Ba3Mo2O7 (space group Pnnm, No. 58) was studied in ML-r2SCAN+U, where its electron effective mass equals 1.86 m₀. the Mg0.8125Hg0.1875Te/Zn0.1875Cd0.0625Mg0.75Te heterojunction, (001) orientation, at the in-plane lattice constant of CdTe was studied in ML-HSE06+SOC (remark: this method failed a lab check), where its conduction band lineup (Zn0.1875Cd0.0625Mg0.75Te measured from Hg0.1875Mg0.8125Te) equals 0.38 eV. a-(HfO2)0.45(B2O3)0.183(SiO2)0.225(ZrO2)0.142 was studied in ML-r2SCAN+rVV10 (remark: a learned potential made the glass), where its Young's modulus of elasticity equals 93 GPa. Within ML-r2SCAN+U, Ca3YCo2O8 (space group Amm2, No. 38) is found to have a ħω_p of 2.06 eV.